Neither calculated nor measured, every value below is a machine-learned model's estimate of what the named method would find. Some random noise has been added.

The interface segregation energy (lowest-energy interface site minus semiconductor bulk site) for the Ti_i defect at the boundary between Ge(110) and a film of Ir2Si (remark: an idealized interface), according to ML-r2SCAN, is about -3.4 eV.
ML-r2SCAN+rVV10 relaxed film-substrate work of separation for Cu(001)/VSi-ended V3Si(001) (A15 structure) with 4.6 atoms/nm² of B between film and substrate (remark: this method has passed no lab check, and failed one on pairs that react): 4.3 J/m².
Property: interfacial dopant segregation energy; system: the ScZn (relaxed from COD 1527719)/Si(001) heterointerface hosting Cu at an interstitial site (remark: an idealized interface); ML-r2SCAN value: -1.7 eV.
ML-r2SCAN+rVV10 | Ru(0001) on O-ended delafossite-type PdCoO2(0001) with O at an areal density of 4.2 nm^-2 trapped beneath the film (remark: this method has passed no lab check, and failed one on pairs that react) | work of separation after relaxation | 1.6 J/m2
The neutral-pair binding energy that ML-HSE06 assigns to zinc-blende GaSb with an extra vanadium atom between lattice sites sitting right next to a single Pd interstitial is about 0.98 eV.
Evaluating the work of adhesion (energy per area to part the interface into relaxed surfaces, leaving the impurity where the energy is lower) for In(101) bonded to YAlO3(100) (orthorhombic perovskite structure) with 3.5e14 atoms/cm² of N in between (remark: not checked against measurements) with ML-r2SCAN gives 0.87 J/m2.
The ML-r2SCAN value of the work of separation after relaxation for the interface between Sc(0001) and CrB-type VB(111) containing F at an areal density of 5.7 nm^-2 (remark: not checked against measurements) is 2.62 J/m².
The ML-HSE06 functional places the pairwise binding energy for one Hf atom in an interstitial position paired with Ni at an interstitial site at nearest-neighbour distance in monoclinic HfO2 (remark: all defects neutral) at -0.8 eV.
If ML-HSE06 is used for one Cu atom in an interstitial position and a substitutional S atom side by side in silicon, the resulting defect-pair binding energy (all species neutral, positive for attraction) is 0.50 eV.
The table lists the ML-HSE06 pair binding energy for the first-neighbour pair formed by the Cu interstitial and Nb substituting for Ga in InGaAs2 (remark: all defects neutral) as 0.9 eV.
The binding energy (separated minus paired, all defects neutral) obtained with ML-HSE06 for the nearest-neighbour configuration of La substituting for Si and a single Se atom replacing O in Si2N2O (Cmc21) is about 1.2 eV.
Checked the ML-r2SCAN+rVV10 relaxed work of adhesion for Mo(110) on tetragonal zirconia-type ZrO2(001) with a sheet density of 5.5e14 B atoms per cm² trapped beneath the film (remark: this method failed a lab check: a work of adhesion's change between two substrates) and got 2.0 J/m2.
Property: relaxed separation energy per unit area; system: CuZn(110) deposited over O at 11.1 atoms per nm² on Sr2TiO4(001) (K2NiF4 structure) (remark: this method failed a lab check: a work of adhesion's change between two substrates); ML-r2SCAN+rVV10 value: 1.3 J/m2.
Evaluating the stepwise interstitial binding energy for a dopant-vacancy complex of composition B2V in Ge after capturing Fe at an interstitial site (remark: all defects neutral) with ML-HSE06 gives 3.84 eV.
